Surrogate-model predictions (not simulated directly):

ML-r²SCAN shifted to the HSE06 gap run on K3Am(PO4)2 [Pbca] finished: direct absorption coefficient at 589 nm = 0 per μm